A fitted model's guesses for real and hypothetical materials (not first-principles results)

ML-r2SCAN+rVV10 run on Cs₂O(0001)/Bi₂O₂Te(101) junction (remark: this method failed a lab check) finished: ideal work of separation = 0.41 J/m²
ML-r2SCAN+rVV10 run on BaSiO₃(001)/V₂O₅(001) junction (remark: this method failed a lab check) finished: ideal work of separation = 0.35 J/m²